README: all listed values are machine-learned estimates of what the stated method would give and should not be cited as calculations or measurements. Some random noise has been added.

Based on estimated r2SCAN+rVV10, the film-substrate work of separation (including relaxation, with the impurity remaining on the surface where it is more stable) for an interface holding carbon at 1.50 monolayer coverage between Ce(001) and TaSi2(10-11) (C40 type) (remark: this method has passed no lab check, and failed one on pairs that react) is estimated at 2.1 J m⁻².
If estimated r2SCAN is used for the Bi(0001)/Pd2Si(10-11) (Fe2P type) interface with a sheet density of 7.0e14 zirconium atoms per cm² (remark: not checked against measurements), the resulting relaxed separation energy per unit area is 1.74 J m⁻².
In the case of the Ag(111)/W2C(101) (ζ-Fe2N type) stack with a sheet density of 3.5e14 titanium atoms per cm² between the layers (remark: not checked against measurements), the work of separation (relaxed, with the impurity staying on whichever surface gives the lower energy) from estimated r2SCAN is 2.4 J m⁻².
With estimated r2SCAN+rVV10, the relaxed film-substrate work of separation for the NiAl(110)-on-TiO2-ended SrTiO3(001) (cubic perovskite type) interface carrying 7.7 atoms of nitrogen per square nanometre (remark: this method failed a lab check: a work of adhesion's change between two substrates) is about 2.1 J m⁻².
For the Ni(001)/N-ended TaN(11-21) (ε-TaN structure) interface with nitrogen at a coverage of 0.41 ML (remark: not checked against measurements), the relaxed work of separation (impurity left on the energetically preferred surface) at the estimated r2SCAN level of theory is 1.29 J m⁻².
Within the estimated r2SCAN+rVV10 approximation, the work of separation after relaxation for the interface between Au(001) and TaC(001) (rock salt type) containing 12.6 atoms of hydrogen per square nanometre (remark: this method has passed no lab check, and failed one on pairs that react) takes the value about 1.4 J m⁻².
For reference, the estimated r2SCAN+rVV10 relaxed separation work for MoB2(10-14) (rhombohedral MoB2 type) coated with Be(0001), with 4.3 oxygen atoms per square nanometre at the boundary (remark: this method has passed no lab check, and failed one on pairs that react) is 2.5 J m⁻².
With exchange and correlation described by estimated r2SCAN+rVV10, the relaxed separation energy per unit area for Cu(111) on B-ended Mo2B(001) (CuAl2 type) with sulfur at a dose of 1.2e15 cm^-2 between them (remark: this method has passed no lab check, and failed one on pairs that react) is about 1.5 J m⁻².
For the interface between Re(0001) and TiO2(101) (rutile structure) containing fluorine at an areal density of 12.0 nm^-2 (remark: not checked against measurements), we find the estimated r2SCAN relaxed work of separation (impurity left on the energetically preferred surface) to be about 0.4 J m⁻².
The relaxed separation energy per unit area that estimated r2SCAN+rVV10 assigns to the TiN(001)-on-VB(111) (CrB type) interface carrying 6.7e14 atoms/cm² of magnesium (remark: this method has passed no lab check, and failed one on pairs that react) is about 1.6 J m⁻².
